Machine-learning estimates, not calculations

1. R-3m RbHoSe2(10-14) on P63/mmc MoTe2(0001): ML-r2SCAN+rVV10 work per unit area to separate the interface into two free surfaces 0.31 J m-2